Formula; Space group; Functional; Poisson's ratio σ
tetragonal Mn5Ge5Ru2Pt3; I4mm; ML-r2SCAN meta-GGA; 0.328
orthorhombic Sr2Be2As2O; Cmmm; ML-r2SCAN+rVV10; 0.212
tetragonal CdPd2Ce2; P4/mbm; ML-r2SCAN meta-GGA; 0.341
tetragonal VMoHf; I4mm; ML-r2SCAN meta-GGA; 0.349
rhombohedral Fe2NaKCs4F12; R-3m; ML-r2SCAN+U; 0.289
SrCa3Pt8; R3m; ML-r2SCAN meta-GGA; 0.310
rhombohedral MoCa2BaS6; R-3; ML-r2SCAN meta-GGA; 0.345
monoclinic TaAg3O4; P2; ML-r2SCAN+rVV10; 0.404
orthorhombic Ga2Mg2SiTe4S3; Pnma; ML-r2SCAN+rVV10; 0.264
monoclinic Pd5VSr4O15; C2/m; ML-r2SCAN+U; 0.328
trigonal Zr8Ce21Sb7N14; P-3c1; ML-r2SCAN meta-GGA; 0.255
orthorhombic Ag6RuO8; Fmmm; ML-r2SCAN meta-GGA; 0.416
hexagonal AuRbSe; P63/mmc; ML-r2SCAN+rVV10; 0.282
tetragonal ZnAg2Mn; I4/mmm; ML-r2SCAN meta-GGA; 0.364
monoclinic Zn4La3Si4; P2/m; ML-r2SCAN meta-GGA; 0.213
tetragonal Fe5NiLa8; I-4; ML-r2SCAN meta-GGA; 0.364
Fe2CoAg2H24C36N12; C2/c; ML-r2SCAN+rVV10; 0.317
LuV6Ge6; P6/mmm; ML-r2SCAN meta-GGA; 0.209
Ba10SrZr4V4Sn; C2/m; ML-r2SCAN meta-GGA; 0.276
Y2CrGe3; Pmm2; ML-r2SCAN meta-GGA; 0.265
orthorhombic ZnPt3Co2; Pbcm; ML-r2SCAN meta-GGA; 0.332
tetragonal Ta2Rh5V; I4/mmm; ML-r2SCAN meta-GGA; 0.306
Ba2Co3Cu3Pt13; I4/mmm; ML-r2SCAN meta-GGA; 0.335
hexagonal Au4Ag2MgSr; P-6m2; ML-r2SCAN meta-GGA; 0.357
orthorhombic ZnFeO5Sb; P212121; ML-r2SCAN+U; 0.306
cubic AuMn3; Fm-3m; ML-r2SCAN meta-GGA; 0.314
monoclinic Ca3SO6; P21/c; ML-r2SCAN meta-GGA; 0.275
monoclinic Bi2GaSc6S3; C2/m; ML-r2SCAN meta-GGA; 0.250
monoclinic Sn3Ti2Zr2Ca3P6O32; C2/m; ML-r2SCAN meta-GGA; 0.275
rhombohedral ZnIr2FeBa4; R-3m; ML-r2SCAN meta-GGA; 0.362
Pb(OH)Br; Pnma; ML-r2SCAN meta-GGA; 0.319
Ba4Cd3F14; P-62m; ML-r2SCAN meta-GGA; 0.331